| crystal | functional | remark | hole barrier from the first layer into the second [eV] |
|---|---|---|---|
| GaAs₁₋ₓSbₓ (x = 0.5)–In₀.₁₈₇₅Ga₀.₈₁₂₅As₀.₉₃₇₅Sb₀.₀₆₂₅ heterointerface, (001) orientation, at the in-plane lattice constant of InAs | ML-HSE06 + spin-orbit coupling | this method failed a lab check | 0.1 |
| Si₁₋ₓGeₓ (x = 0.875)–Si₀.₀₉₃₇₅Ge₀.₇₈₁₂₅Sn₀.₁₂₅ heterointerface, (001) orientation, at the in-plane lattice constant of Si₀.₅Ge₀.₅ | ML-HSE06 + spin-orbit coupling | this method failed a lab check | -0.3 |
| In0.6875Al0.3125As0.6875Sb0.3125/GaAs0.5625Sb0.4375 on InP(001) | ML-HSE06 + spin-orbit coupling | this method failed a lab check | 0.0 |
| AlₓGa₁₋ₓSb (x = 0.3125)–Zn₀.₅Cd₀.₅S₀.₁₈₇₅Se₀.₃₇₅Te₀.₄₃₇₅ heterointerface, (001) orientation, at the in-plane lattice constant of InAs | ML-HSE06 + spin-orbit coupling | this method failed a lab check | 1.0 |
| In0.4375Al0.125Ga0.4375As/In0.25Ga0.75Sb on GaSb(001) | ML-HSE06 + spin-orbit coupling | this method failed a lab check | -0.5 |
| MgSe–InₓAl₁₋ₓP (x = 0.875) heterointerface, (001) orientation, at the in-plane lattice constant of InP | ML-HSE06 + spin-orbit coupling | this method failed a lab check | -1.3 |
| InₓAl₁₋ₓAs (x = 0.25)–InₓAl₁₋ₓSb (x = 0.1875) heterointerface, (001) orientation, at the in-plane lattice constant of Al₀.₆₈₇₅Ga₀.₃₁₂₅Sb | ML-HSE06 + spin-orbit coupling | this method failed a lab check | -0.4 |
| GaSb/Hg0.0625Cd0.9375S0.125Se0.5625Te0.3125 on InAs(001) | ML-HSE06 + spin-orbit coupling | this method failed a lab check | 1.0 |
| InₓAl₁₋ₓAs (x = 0.6875)–InP heterointerface, (110) orientation, at the in-plane lattice constant of In₀.₈₁₂₅Ga₀.₁₈₇₅As | ML-HSE06 + spin-orbit coupling | this method failed a lab check | 0.2 |
| In0.8125Ga0.1875As0.6875P0.3125/ZnS0.8125Te0.1875 on In0.9375Al0.0625As(001) | ML-HSE06 + spin-orbit coupling | this method failed a lab check | 0.3 |
| GaAs0.75Sb0.25/Zn0.6875Mg0.3125S0.875Se0.125 on GaAs(001) | ML-HSE06 + spin-orbit coupling | this method failed a lab check | 2.0 |
| In0.5Ga0.5As/GaAs0.9375Sb0.0625 on GaAs(001) | ML-HSE06 + spin-orbit coupling | this method failed a lab check | 0.1 |
| GaAs0.6875Sb0.3125/Al0.3125Ga0.6875As0.625P0.375 on Al0.625Ga0.375P(110) | ML-HSE06 + spin-orbit coupling | this method failed a lab check | 1.0 |
| InAs/In0.75Ga0.25As0.3125P0.6875 on InP(001) | ML-HSE06 + spin-orbit coupling | this method failed a lab check | 0.4 |
| InₓAl₁₋ₓAs (x = 0.1875)–InₓAl₁₋ₓP (x = 0.3125) heterointerface, (001) orientation, at the in-plane lattice constant of MgS | ML-HSE06 + spin-orbit coupling | this method failed a lab check | 0.5 |
| InₓGa₁₋ₓP (x = 0.375)–AlAs₁₋ₓPₓ (x = 0.8125) heterointerface, (001) orientation, at the in-plane lattice constant of GaAs | ML-HSE06 + spin-orbit coupling | this method failed a lab check | 0.4 |
| CdS/Al0.75Ga0.25As0.6875Sb0.3125 on InP(110) | ML-HSE06 + spin-orbit coupling | this method failed a lab check | -1.5 |
| Ge–Si₁₋ₓGeₓ (x = 0.40625) heterointerface, (110) orientation, at the in-plane lattice constant of Ge | ML-HSE06 + spin-orbit coupling | this method failed a lab check | 0.4 |
| In₀.₃₇₅Al₀.₁₂₅Ga₀.₅As₀.₈₁₂₅P₀.₁₈₇₅–MgS₁₋ₓTeₓ (x = 0.5625) heterointerface, (001) orientation, at the in-plane lattice constant of ZnTe | ML-HSE06 + spin-orbit coupling | this method failed a lab check | 1.0 |
| Ge/In0.0625Ga0.9375P0.6875Sb0.3125 on AlAs0.875Sb0.125(001) | ML-HSE06 + spin-orbit coupling | this method failed a lab check | 0.4 |
| InₓGa₁₋ₓAs (x = 0.8125)–In₀.₅Al₀.₃₇₅Ga₀.₁₂₅P heterointerface, (001) orientation, at the in-plane lattice constant of InP | ML-HSE06 + spin-orbit coupling | this method failed a lab check | 0.6 |
| AlₓGa₁₋ₓAs (x = 0.3125)–Al₀.₃₇₅Ga₀.₆₂₅As₀.₇₅Sb₀.₂₅ heterointerface, (001) orientation, at the in-plane lattice constant of GaAs | ML-HSE06 + spin-orbit coupling | this method failed a lab check | -0.4 |
| In₀.₈₁₂₅Ga₀.₁₈₇₅As₀.₆₈₇₅P₀.₃₁₂₅–In₀.₁₈₇₅Al₀.₈₁₂₅As₀.₇₅Sb₀.₂₅ heterointerface, (001) orientation, at the in-plane lattice constant of In₀.₅Al₀.₅As | ML-HSE06 + spin-orbit coupling | this method failed a lab check | 0.0 |
| InAs₁₋ₓPₓ (x = 0.9375)–In₀.₅₆₂₅Al₀.₄₃₇₅As₀.₇₅Sb₀.₂₅ heterointerface, (001) orientation, at the in-plane lattice constant of InP | ML-HSE06 + spin-orbit coupling | this method failed a lab check | -0.6 |